Estimates for ideal, clean interfaces

compound & functional & work of separation [J/m2] \\
\hline
Cmce KO(111) on Pnma Sr2Si(010) & ML-predicted r²SCAN+rVV10 & 0.64 \\